Approximate values from a learned model for materials that may not exist (not calculations):

[ML-DFT (r2SCAN)] RbHgRhSe₃ (space group No. 63): mean electron effective mass = 0.5 m_e
[ML-r2SCAN+rVV10] (201) Ag₈Cu₇In₃ surface (space group No. 65): work function = 4.6 eV
[ML-HSE06 + SOC] In₀.₂₅Ga₀.₇₅As₀.₉₃₇₅P₀.₀₆₂₅/AlGaAs (Al fraction 0.75) heterojunction, strained to GaAs (110) (remark: this method failed a lab check): hole barrier from the first layer into the second = 0.5 eV
[ML-r2SCAN+rVV10] OsSi (110) [P2₁3] on top of Si (111) [Fd3̄m] (remark: this method failed a lab check): work of separation = 3.3 J/m²
[ML-r2SCAN+rVV10] amorphous Ag43Te36Se21 (remark: a learned potential made the glass): formation energy = 0.0 eV/atom
[ML-DFT (r2SCAN)] (001) ordered LaAs₀.₅P₀.₅ surface (space group No. 129): surface energy = 0.5 J/m2
[ML-r2SCAN+rVV10] Mg2TeSe (space group Pna21), (100) surface: surface energy = 0.5 J/m2
[ML-r2SCAN with HSE06's shift] amorphous Al41La24Hf22Zr13 oxide (remark: a learned potential made the glass; this method failed a lab check): predicted Tauc gap = 5.6 eV